Rough figures, taken from calculations and perturbed at random

monoclinic HfO2, Cu_i defect paired with substitutional Zr on the Hf site at nearest-neighbour distance / approximate HSE06 / +1/-1 charge-state transition energy above the VBM: 4.52 eV